Predictions of a model fitted to DFT for materials that may not exist.

Y<sub>8</sub>BeZn<sub>12</sub>Co<sub>3</sub>Ag<sub>16</sub> in No. 14 by ML-DFT-r2SCAN -> energy width ΔE of the hyperbolic window 0.000 eV
HgSb2Se in Pmmm by ML-DFT-r2SCAN -> energy width ΔE of the hyperbolic window 0.000 eV
YPd9Cu2 in P4/mmm by ML-DFT-r2SCAN -> energy width ΔE of the hyperbolic window 0.000 eV
RhAlSn in No. 139 by ML-DFT-r2SCAN -> energy width ΔE of the hyperbolic window 0.000 eV
TiNi<sub>6</sub>Zn<sub>5</sub> in No. 12 by ML-DFT-r2SCAN -> energy width ΔE of the hyperbolic window 0.000 eV
Hf<sub>2</sub>Rh<sub>5</sub>Ir in No. 38 by ML-DFT-r2SCAN -> energy width ΔE of the hyperbolic window 0.000 eV
Ba3PdAg3 in Imm2 by ML-DFT-r2SCAN -> energy width ΔE of the hyperbolic window 0.000 eV
Mg<sub>4</sub>Ni<sub>3</sub>In<sub>8</sub> in No. 115 by ML-DFT-r2SCAN -> energy width ΔE of the hyperbolic window 0.000 eV